These calculated values have been blurred a little, so none is exact.

Within the approximate r²SCAN approximation, the monovacancy formation energy for vacancy-assisted diffusion of substitutional Re on Pt sites in fcc platinum takes the value 0.22 eV.
The CBO (InAs − GaSb) that approximate r²SCAN assigns to the InAs/GaSb(001) interface is -0.7 eV.
Turning to a defect pair of Ca on the Hf site and S on the O site in monoclinic hafnia, the approximate HSE06 (2-/0) defect level below the bottom of the conduction band amounts to about 3.54 eV.
Within the approximate HSE06 approximation, the E_b (positive if bound) for neutral defects for a defect pair of Cl on the O site and Ge on the Al site in alpha-aluminum oxide takes the value about 4.1 eV.
Approximate r²SCAN predicts the E_m (3D, upper bound) for Ru interstitial migration in zircon-type hafnium orthosilicate (charge state +2) (remark: At the highest saddle the closed shell isn't the lowest electronic state; If the spin changes on the way, to 2 unpaired electrons, the barrier in r2SCAN could be as low as 1.84 eV; If the spin changes on the way, to 2 unpaired electrons, the barrier in HSE06 could be as low as 1.96 eV) to be 4.39 eV.
Method: approximate HSE06 + SOC; property: Φ_Bn shift; structure: Al for Si in the film (site 3, with 5 Ti and 2 Si as neighbours) at a contact of amorphous Ti0.33Si0.67 on Si, sample 1; value: -0.17 eV.
Property: (3-/2-) defect level above the top of the valence band; system: a defect pair of N on the O site and Si on the Hf site in ferroelectric orthorhombic hafnia (remark: some electrons of N_O–Si_Hf(-2) may be the host's own; some electrons of N_O–Si_Hf(-3) may be the host's own); approximate HSE06 value: 5.28 eV.
With exchange and correlation described by approximate r²SCAN, the migration barrier in the (0 0 1) plane for Mg migration by the interstitial mechanism in BN (P63/mmc, hexagonal, charge +2) is 0.9 eV.
Based on approximate HSE06, the E_b (positive if bound) for (Li_Be–V_Be)′′ formed from Li_Be′ + V_Be′ for a defect pair of Li on the Be site and a Be vacancy in α-beryllia (remark: Li_Be–v_Be can rearrange into a lower defect) is estimated at -0.30 eV.
For a system consisting of B on C's site next to N on C's site in C (Fd-3m), the approximate r²SCAN relative energy of the most stable configuration found at 3.56 Å separation (q = 0, closest pair set to zero) is about 1.31 eV.
Applied to Zr on Si's site next to interstitial Li in α-quartz SiO2 (P3221), approximate r²SCAN gives the (0/+) defect level above the top of the valence band as 5.4 eV.
Approximate PBE0 E_b (positive if bound) for (F_O–Mg_Sc)′′ formed from F_O′ + Mg_Sc′ for a defect pair of F on the O site and Mg on the Sc site in cubic scandia (remark: a level of F_O–Mg_Sc(-2) may be missing): -0.08 eV.
Next is Te in Ag at 800 K, where approximate r²SCAN puts the free energy of grain boundary segregation at -0.42 eV.
For a system consisting of AlAs0.125P0.875/Al0.5Ga0.5P on Al0.5Ga0.5P(001), the approximate HSE06 + SOC CBO (Al0.5Ga0.5P − AlAs0.125P0.875) is about 0.3 eV.
In the case of a defect pair of Si on the Zr site and a native O interstitial in monoclinic zirconium dioxide, the (2-/0) defect level above the top of the valence band from approximate r²SCAN is about 1.5 eV.
Next is a defect pair of Ca on the Al site and Ga on the Al site in alpha-aluminum oxide, where approximate HSE06 puts the E_b (positive if bound) for neutral defects at about 0.32 eV.
This section concerns a defect pair of Be on a lattice site and a native C interstitial in diamond (carbon) (remark: Be_C–C_i(+2) has rearranged away from the named sites), whose metastable (+/2+) defect level above the top of the valence band in approximate HSE06 is 2.54 eV.
Turning to a defect pair of N on the O site and Nb on the Hf site in m-hafnia (remark: the host may rearrange around N_O–Nb_Hf(+4)), the approximate HSE06 (4+/5+) defect level above the top of the valence band amounts to about 0.32 eV.
